Machine-learning estimates, not calculations

* R-3m RbLaS2(10-14) on P63/mmc SrIn2P2(10-10): ML-predicted r2SCAN+rVV10 interface separation energy 0.61 J m⁻²
* orthorhombic GeSe (100)/orthorhombic BaCl₂ (001) junction: ML-predicted r2SCAN+rVV10 interface separation energy 0.31 J m⁻²
* P63/mmc PdTe(10-10) on Pm-3m KMgH3(110): ML-predicted r2SCAN+rVV10 (remark: this method failed a lab check: work of separation) interface separation energy 0.6 J m⁻²
* R-3m PdCoO2(0001) on Pm-3m ScAl3(111): ML-predicted r2SCAN+rVV10 interface separation energy 5.69 J m⁻²
* cubic YIr₂ (111)/fcc Cu (111) junction: ML-predicted r2SCAN+rVV10 interface separation energy 3.11 J m⁻²
* B35 CoSn (0001)/hexagonal SrPd₅ (0001) junction: ML-predicted r2SCAN+rVV10 interface separation energy 3.87 J m⁻²
* hexagonal ScTe (101̄0)/rhombohedral InSe (0001) junction: ML-predicted r2SCAN+rVV10 (remark: this method failed a lab check: work of separation) interface separation energy 0.17 J m⁻²
* Pnma HfSi(210) on P21/m ZrSe3(001): ML-predicted r2SCAN+rVV10 (remark: this method failed a lab check: work of separation) interface separation energy 1.05 J m⁻²
* CsCl-type PrMg (110)/cubic ZnSe (100) junction: ML-predicted r2SCAN+rVV10 (remark: this method failed a lab check: work of separation) interface separation energy 1.79 J m⁻²
* P4132 Nb3Al2C(110) on Cmc21 Sr2Nb2O7(010): ML-predicted r2SCAN+rVV10 (remark: this method failed a lab check: work of separation) interface separation energy 1.68 J m⁻²
* hexagonal Cr₂AlC (0001)/bct In (110) junction: ML-predicted r2SCAN+rVV10 interface separation energy 3.02 J m⁻²
* P-6m2 NbN(10-10) on Fm-3m ScB12(111): ML-predicted r2SCAN+rVV10 interface separation energy 2.92 J m⁻²
* trigonal TiS₂ (0001)/orthorhombic AgCuS (010) junction: ML-predicted r2SCAN+rVV10 interface separation energy 0.25 J m⁻²
* CaCu5-type ThIr₅ (112̄1)/tetragonal TiAl (101) junction: ML-predicted r2SCAN+rVV10 interface separation energy 4.99 J m⁻²
* hexagonal VP (101̄0)/tetragonal CdZnTe₂ (100) [zincblende (110)] junction: ML-predicted r2SCAN+rVV10 (remark: this method failed a lab check: work of separation) interface separation energy 0.5 J m⁻²
* trigonal Er₂O₂Se (011̄1)/cubic Si (100) junction: ML-predicted r2SCAN+rVV10 interface separation energy 1.44 J m⁻²
* cubic PtAl (100)/tetragonal CoPt (100) junction: ML-predicted r2SCAN+rVV10 interface separation energy 3.1 J m⁻²
* PbF₂ (110) (fluorite type)/V (110) interface: ML-predicted r2SCAN+rVV10 (remark: this method failed a lab check: a work of adhesion's change between two substrates) work of interfacial separation per unit area 1.83 J m⁻²
* hexagonal ZrNi₃ (0001)/orthorhombic CuSe₂ (101) junction: ML-predicted r2SCAN+rVV10 interface separation energy 2.74 J m⁻²
* rhombohedral MgAl₂Se₄ (0001)/hexagonal perovskite Ba₅Ta₄O₁₅ (0001) junction: ML-predicted r2SCAN+rVV10 interface separation energy 0.27 J m⁻²
* bcc Cr (110)/cubic MgAu (110) junction: ML-predicted r2SCAN+rVV10 interface separation energy 3.11 J m⁻²
* tetragonal MoO₂ (100)/orthorhombic BiNbO₄ (110) junction: ML-predicted r2SCAN+rVV10 (remark: this method failed a lab check: work of separation) interface separation energy 1.65 J m⁻²
* L12 ScRh₃ (100)/cubic Cu₃TaS₄ (100) junction: ML-predicted r2SCAN+rVV10 (remark: this method failed a lab check: work of separation) interface separation energy 1.89 J m⁻²
* hexagonal Zn (0001)/hexagonal SrPd₅ (0001) junction: ML-predicted r2SCAN+rVV10 interface separation energy 3.37 J m⁻²